// Sr0.9Ca0.1Zn2As2: ML-estimated band gap E_g is 1.01 electron-volts
// Ba2BN2F (Pnma, orthorhombic): ML-estimated band gap E_g is 3.64 electron-volts
// ScAl2B3F18: ML-estimated highest phonon frequency is 1006 cm-1
// Pb3SrSi2O8 (P-3m1): ML-estimated refractive index is 2.03